# Machine-learning estimates for possibly hypothetical materials

| Crystal | Space group | Method | Result |
|---|---|---|---|
| Nb4AuC2Se | P-6m2 | ML-r2SCAN, quasi-harmonic to first order | r2SCAN-calculated average linear thermal expansivity at T = 300 K 7 ppm/K |
| Yb5Cr2GaSi3N | P6_3/mmc | ML-r2SCAN, quasi-harmonic to first order | r2SCAN-calculated average linear thermal expansivity at T = 300 K 11 ppm/K |
| MnGa2S4 | I-42m | ML-r2SCAN | average linear thermal expansion coefficient at 300 K 7 ppm/K |
| CaCoAgAs2 | I-4m2 | ML-r2SCAN, quasi-harmonic to first order | r2SCAN-calculated average linear thermal expansivity at T = 300 K 17 ppm/K |